Estimated by a model fitted to DFT

| crystal | symmetry | system | method | remark | result |
|---|---|---|---|---|---|
| low quartz (SiO₂) | - | pair made of the Cu interstitial and the Li interstitial | ML-HSE06 | shallow levels aren't counted | charge-state transition level (0/2-) referenced to the VBM 7.76 eV |
| polar orthorhombic HfO₂ | - | interstitial B diffusion, q = +1 | ML-r2SCAN | - | migration barrier 1.16 eV |
| β-Ga₂O₃ | - | pair made of a Mg-for-Ga substitution and the Co interstitial | estimated HSE06 | shallow levels aren't counted | donor ionization energy (1+/0) 1.16 eV |
| GaN | - | pair made of a Cd-for-Ga substitution and the Ni interstitial | ML-estimated HSE06 | shallow levels aren't counted | charge-state transition level (1+/0) referenced to the VBM 1.36 eV |
| 3C-SiC | F4̄3m, #216 | pair made of a Be-for-Si substitution and a N-for-Si substitution | ML-estimated HSE06 | shallow levels aren't counted | acceptor ionization energy (0/1-) 0.84 eV |
| diamond cubic Si | Fd-3m | S on Si's site next to interstitial Li | ML-HSE06 | shallow levels aren't counted | charge-state transition level (2+/1+) referenced to the VBM 0.06 eV |
| β-Si3N4 | P63/m | Ge on Si's site next to P on Si's site | ML-estimated HSE06 | - | binding energy of the complex (E_F = E_v + E_g/2, > 0 is attractive) 0.05 eV |
| cubic diamond (C) | - | pair made of substitutional N and the Mn interstitial | estimated HSE06 | - | binding energy of the complex (N(C)⁰ + Mnᵢ⁰ → (N(C)-Mnᵢ)⁰, > 0 is attractive) 3.78 eV |
| ordered Hf₀.₅Zr₀.₅O₂ | Pc, #7 | pair made of a Sr-for-Hf substitution and a Ti-for-Zr substitution, compositionally ordered alloy | surrogate HSE06 | shallow levels aren't counted | charge-state transition level (1+/0) referenced to the VBM 0.67 eV |
| ZnO | - | pair made of a Sn-for-Zn substitution and a native Zn interstitial | surrogate HSE06 | - | binding energy of the complex (Sn(Zn)¹⁺ + Znᵢ²⁺ + e⁻ → (Sn(Zn)-Znᵢ)²⁺, > 0 is attractive) 0.05 eV |
| AlN | - | pair made of the Co interstitial and the Li interstitial | ML-predicted HSE06 | - | binding energy of the complex (Coᵢ⁰ + Liᵢ¹⁺ → (Coᵢ-Liᵢ)¹⁺, > 0 is attractive) 0.36 eV |
| rutile GeO₂ | - | interstitial N diffusion, q = -3 | estimated r2SCAN | - | migration barrier 1.74 eV |